Estimated by a model fitted to DFT

Compound & Functional & Remark & W_sep [J/m2] \\
\hline
Al(111) deposited on Mo2C(111) & estimated r2SCAN+rVV10 & - & 3.85 \\
P63/mmc TaS2(0001) on Fd-3m MgRh2O4(111) & estimated r2SCAN+rVV10 & this method failed a lab check: work of separation & 1.52 \\
YbPd(110) deposited on trigonal SiO2(01-11) & estimated r2SCAN+rVV10 & this method failed a lab check: work of separation & 2.24 \\
Pnma MoO3(100) on P-3m1 MgO2H2(0001) & estimated r2SCAN+rVV10 & - & 0.49 \\
BeO(11-20) deposited on ScAuSn(110) & estimated r2SCAN+rVV10 & - & 0.62 \\
TiAlN2(001) [rock salt (100)] deposited on Ba2CaWO6(110) & estimated r2SCAN+rVV10 & this method failed a lab check: work of separation & 2.95 \\
KMgF3(110)/La(111) interface & estimated r2SCAN+rVV10 & this method failed a lab check: a work of adhesion's change between two substrates & 0.73 \\
NbPd3(112) deposited on hexagonal MoS2(0001) & estimated r2SCAN+rVV10 & this method failed a lab check: work of separation & 1.19 \\
Pd(001) on Sr-ended SrZrO3(101) (orthorhombic perovskite structure) & estimated r2SCAN+rVV10 & this method failed a lab check: a work of adhesion's change between two substrates & 1.27 \\
LaCu2(10-11) deposited on IrGe(101) & estimated r2SCAN+rVV10 & - & 2.77 \\
MgMoN2(0001) deposited on CaGa4O7(110) & estimated r2SCAN+rVV10 & - & 2.25 \\
HgIn(11-20) deposited on CoPt(101) & estimated r2SCAN+rVV10 & - & 2.26 \\
Bi2Ir2O7(111) deposited on GeS(100) & estimated r2SCAN+rVV10 & this method failed a lab check: work of separation & 1.2 \\
MgGeN2(100) deposited on Cu2CdSiSe4(110) & estimated r2SCAN+rVV10 & - & 0.68 \\
P63/mmc Zr3Al3C5(0001) on Fm-3m Li3Sb(111) & estimated r2SCAN+rVV10 & this method failed a lab check: work of separation & 1.24 \\
Ta2B(101) deposited on NaF(100) & estimated r2SCAN+rVV10 & this method failed a lab check: work of separation & 0.74 \\
Pt(111) deposited on AuSn(10-11) & estimated r2SCAN+rVV10 & - & 2.81 \\
Co2B(110) deposited on Ni2In3(10-10) & estimated r2SCAN+rVV10 & - & 3.25 \\
MgAu(110) deposited on SiC2N4(110) & estimated r2SCAN+rVV10 & this method failed a lab check: work of separation & 0.61 \\
NiGe(101) deposited on CdBr2(0001) & estimated r2SCAN+rVV10 & this method failed a lab check: work of separation & 0.26 \\
P6422 TaSi2(10-10) on Pm-3m ScAl3(110) & estimated r2SCAN+rVV10 & - & 2.68 \\
Cu2ZnGeSe4(001) deposited on NaCl(100) & estimated r2SCAN+rVV10 & - & 0.38 \\
Pd3B(001) deposited on YNiSb(110) & estimated r2SCAN+rVV10 & this method failed a lab check: work of separation & 2.62 \\
TaRu(111) deposited on TiAlN2(001) [rock salt (100)] & estimated r2SCAN+rVV10 & - & 3.37 \\
NiAl(110) on Ta-ended TaN(0001) (ε-TaN structure) & estimated r2SCAN+rVV10 & this method has passed no lab check, and failed one on pairs that react & 4.99 \\
TaNi2(001) deposited on CdAs2O6(10-10) & estimated r2SCAN+rVV10 & this method failed a lab check: work of separation & 3.17 \\
LaSn3(100) deposited on TaSi2(10-10) & estimated r2SCAN+rVV10 & - & 2.21 \\
Cr5B3(001) deposited on CrB4(101) & estimated r2SCAN+rVV10 & - & 5.69 \\
Pt6Si5(001) deposited on zinc-blende BN(110) & estimated r2SCAN+rVV10 & this method failed a lab check: work of separation & 1.26 \\
AcH2(111) deposited on Ba2ZrS4(001) & estimated r2SCAN+rVV10 & this method failed a lab check: work of separation & 0.87 \\
Al-terminated Ti2AlN(0001)/Ga(010) interface & estimated r2SCAN+rVV10 & this method has passed no lab check, and failed one on pairs that react & 1.96 \\
V3B2(100) deposited on CoSn2(101) & estimated r2SCAN+rVV10 & - & 3.18 \\